C12H9Br2NO2S [P-1] by ML-r2SCAN+rVV10 => hole density of states mass 8.1 m_e
Li3AlF6 [C2/c] by ML-r²SCAN => hole density of states mass 14.6 m_e
CsLiBr2 [P4/nmm] by ML-r2SCAN+rVV10 => hole density of states mass 4.6 m_e
Li6MnSe4 [P42/nmc] by ML-r²SCAN => hole density of states mass 3.66 m_e
tellurium trioxide [P4/ncc] by ML-r²SCAN => hole density of states mass 9.4 m_e
BiInO3 [R-3] by ML-r2SCAN+rVV10 => hole density of states mass 6.5 m_e
RbH2I3 [C2/c] by ML-r²SCAN => hole density of states mass 3.10 m_e
Y3Tl4BiO12 [Pcca] by ML-r²SCAN => hole density of states mass 3.02 m_e
FrGe2F5 [Imma] by ML-r²SCAN => hole density of states mass 3.70 m_e
Cs3VMoBr4Cl5 [P3] by ML-r2SCAN+U => hole density of states mass 10.1 m_e
Ca2ZnMoN4 [Pmn21] by ML-r²SCAN => hole density of states mass 4.9 m_e
NaSbH4 [P21/c] by ML-r2SCAN+rVV10 => hole density of states mass 1.34 m_e